Estimates, from a fitted model

entry: Co₁₂As₅ | ML-estimated total thermal conductivity | 2.07 W/(m K)